# Learned estimates of DFT results for real and hypothetical materials

formula; space group; system; method; remark; transition level above valence band (+1/0) [eV]
Sn(TeO3)2; P21/c, no. 14; V_O center; ML-DD-RSH-CAM; further charges may be stable; 3.30
TiSn2O4; P42/mbc; Tc on Sn's site; ML-DD-RSH-CAM; further charges may be stable; 1.15
LiTaC2O4; P1, no. 1; Li_i center; ML-DD-RSH-CAM; further charges may be stable; 2.79
CoGeTe; Pbca, no. 61; Br_Te center; ML-r2SCAN with HSE06 band edges; further charges may be stable; 0.62
Cd2BeTe3; Cc, no. 9; Te_Be center; ML-hybrid DFT (HSE06); further charges may be stable; 0.52
BaMg2P2; P-3m1; Ni on P's site; ML-r2SCAN+rVV10 with HSE06 band edges; further charges may be stable; 0.51
ZrO2; Pca21, no. 29; Cl_O center; ML-hybrid DFT (HSE06); further charges may be stable; 4.96
Zn2OS; Pmna, no. 53; S_i center; ML-hybrid DFT (HSE06); further charges may be stable; 0.74
Bi4CdTe7; P-3m1; interstitial Cd; ML-r2SCAN+rVV10 with HSE06 band edges; further charges may be stable; 0.74
ZnGa2O4; Imma; Cl on O's site; ML-hybrid DFT (HSE06); further charges may be stable; 3.37
MgY2O4; R-3m, no. 166; Mg_Y center; ML-DD-RSH-CAM; further charges may be stable; 1.44
BGa7N8; Cm, no. 8; Ga_N center; ML-r2SCAN with HSE06 band edges; further charges may be stable; 2.29
Zn2SnSiN4; Pmn21; Sb on Sn's site; ML-r2SCAN with HSE06 band edges; further charges may be stable; 2.35
BeAlF5; C2/c; Al vacancy; ML-hybrid DFT (HSE06); further charges may be stable; 1.62
Ga27As26N; P1, no. 1; H_i center; ML-r2SCAN with HSE06 band edges; further charges may be stable; 0.98
BeSiAsP; I212121; Ga on Be's site; ML-hybrid DFT (HSE06); further charges may be stable; 1.51